To the reader: each result here is what a machine-learned model estimates the named functional would give, not a calculation or measurement. Some random noise has been added.

Note that the ML-HSE06 neutral-pair binding energy for F occupying one P site and the F-on-P substitution in adjacent positions in the GaP (F-43m) lattice is about 0.98 eV.
ML-HSE06 predicts the defect binding energy (pair and separate parts all uncharged, positive means bound) for a pair of adjacent defects in 3C-SiC comprising Li on the Si sublattice and interstitial Fe to be about 4.4 eV.
Checked the ML-HSE06 neutral-pair binding energy for a pair of adjacent defects in zinc-blende ZnSe comprising Cr at a site normally held by Zn and the P_Zn substitutional defect and got about 0.93 eV.
We report the ML-HSE06 neutral-pair binding energy for one Mn atom in an interstitial position directly beside Cu substituting for C in C (Fd-3m) as 5.56 eV.
Evaluating the neutral-pair binding energy (positive when the pair is more stable than its separate neutral parts) for Re on the Te sublattice next to Ta at a site normally held by Te in monolayer MoTe2 with ML-HSE06 gives 0.90 eV.
What does ML-HSE06 give for the binding energy (neutral pair relative to its separate neutral parts, positive if bound) of Mo on a host lattice site as a nearest neighbour of the Mn_C substitutional defect in diamond? 2.1 eV.
The short answer is that the ML-HSE06 pair dissociation energy (energy needed to split the neutral pair into isolated neutral defects) for the 1NN complex of an extra Ag atom between lattice sites with one Mo atom in an interstitial position in zinc-blende BAs is about 1.3 eV.
The ML-HSE06 result for the pairing energy (isolated neutral defects minus neutral pair, positive if bound) of an interstitial vanadium atom immediately neighbouring Zn at an interstitial site in WSe2 (P63/mmc) is about 0.90 eV.
Property: pair binding energy; system: HfO2 (Pca21) in which the Hf monovacancy has captured an interstitial O atom (remark: all defects neutral); ML-HSE06 value: 3.4 eV.
For a single Mo atom replacing Si adjacent to H on the C sublattice in 4H-SiC, we find the ML-HSE06 pair stabilization energy (energy saved by combining two neutral defects into a neutral complex) to be about 2.1 eV.
Our ML-HSE06 estimate of the pairwise binding energy for an interstitial vanadium atom adjacent to the Na interstitial in orthorhombic Si2N2O (remark: all defects neutral) is 0.9 eV.
Using ML-HSE06, we find that the neutral-pair binding energy (positive when the pair is more stable than its separate neutral parts) for the nearest-neighbour configuration of one Re atom in place of a host Si atom and Ti on the Si sublattice in 3C-SiC is 0.3 eV.
For ZnSe (F-43m) with the V_Zn defect sitting right next to the Cu_Zn substitutional defect, the neutral-pair binding energy (positive when the pair is more stable than its separate neutral parts) at the ML-HSE06 level of theory is -0.2 eV.
Going by ML-HSE06, the pair binding strength (energy by which the neutral pair lies below its separate neutral constituents) for a single Na interstitial paired with Br at a site normally held by O at nearest-neighbour distance in GeO2 (P3121) should be about -0.01 eV.
